Output of a DFT surrogate for materials that may not exist (not simulated directly).

Calculations on TiRhW2 (P4/mmm, #123) with ML-r2SCAN meta-GGA yield a mean sound speed of 3.00 km/s. Calculations on YSc3Mg8 (P3m1) with ML-r2SCAN meta-GGA yield a reflectance (550 nm) of 51.8 %.